Estimated by a model fitted to DFT

When MgSe2(100) [Pa-3] deposited on Ag2O(100) [Pn-3m] is calculated with ML-predicted r²SCAN+rVV10, the work of separation is 1.62 J m-2.